compound, space group, case, method, remark, result
apatite-type BrO₁₂Sr₅V₃, -, -, ML-r2SCAN, without LO-TO splitting, highest zone-center phonon 915 cm-1
CaRuZn₃, Cmcm, "neutral Ru vacancy defect, in the ruthenium-rich limit", ML-r2SCAN, -, formation energy 0.82 eV